Surrogate-model predictions

CuS2 (110) [Pa-3]/Ga2AsP (001) [P-4m2] [zincblende (100)] interface by surrogate r2SCAN+rVV10 (remark: this method failed a lab check: work of separation) => separation work 1 J/m^2
RuP2 (001) [Pnnm]/La2GeI2 (0001) [R-3m] interface by surrogate r2SCAN+rVV10 => separation work 0.5 J/m^2
Pm-3m LuMg(100) on R-3m B6As(10-11) by surrogate r2SCAN+rVV10 (remark: this method failed a lab check: work of separation) => separation work 4.3 J/m^2
VNi3 (112) [I4/mmm]/TmAu (111) [Pm-3m] interface by surrogate r2SCAN+rVV10 => separation work 3.3 J/m^2
TiSe2 (0001) [P-3m1]/Cu2ZnGeSe4 (101) [I-42m] interface by surrogate r2SCAN+rVV10 (remark: this method failed a lab check: work of separation) => separation work 0.3 J/m^2
TiN (100) [Fm-3m]/MgPd (110) [Pm-3m] interface by surrogate r2SCAN+rVV10 => separation work 1.7 J/m^2
Mo3Si (111) [Pm-3n]/GaS (0001) [P63/mmc] interface by surrogate r2SCAN+rVV10 (remark: this method failed a lab check: work of separation) => separation work 1.3 J/m^2
LaNi2 (100) [Fd-3m]/C (0001) [P63/mmc] interface by surrogate r2SCAN+rVV10 => separation work 1 J/m^2
Mo2GaC (0001) [P63/mmc]/CeO2 (110) [Fm-3m] interface by surrogate r2SCAN+rVV10 (remark: this method failed a lab check: work of separation) => separation work 2.7 J/m^2
Cmcm TaB(010) on Pm-3m CsPbBr3(110) by surrogate r2SCAN+rVV10 (remark: this method failed a lab check: work of separation) => separation work 1.7 J/m^2
P41212 Ti5Si4(001) on P4/nmm InBi(001) by surrogate r2SCAN+rVV10 => separation work 1.9 J/m^2
Cr5B3 (101) [I4/mcm]/TiAl3 (001) [I4/mmm] interface by surrogate r2SCAN+rVV10 => separation work 5 J/m^2
RbTmO2 (0001) [R-3m]/InF3 (01-12) [R-3c] interface by surrogate r2SCAN+rVV10 => separation work 0.5 J/m^2
P63/mmc Er(0001) on Amm2 BaTiO3(100) by surrogate r2SCAN+rVV10 (remark: this method failed a lab check: work of separation) => separation work 3 J/m^2
Ga (100) [Cmce]/HfRu (110) [Pm-3m] interface by surrogate r2SCAN+rVV10 => separation work 3 J/m^2
I4/mmm Ba3In2O6(001) on P3121 GaPO4(0001) by surrogate r2SCAN+rVV10 => separation work 1.7 J/m^2